Estimated by a model fitted to DFT

At the estimated r2SCAN level, the interstitial Pt atom in charge state 0 in CaF2 (fluorite-type) shows a migration enthalpy of 1.06 eV.
According to ML-predicted r2SCAN, Al migration by the interstitial mechanism in SrTiO3 in I4/mcm (tetragonal, charge +3) has a migration barrier of 0.95 eV.